Estimates for ideal, clean interfaces

* CuZn(110)/BaO-terminated BaSnO3(001): ML-r²SCAN+rVV10 (remark: this method failed a lab check: a work of adhesion's change between two substrates) work of separation 0.83 J m⁻²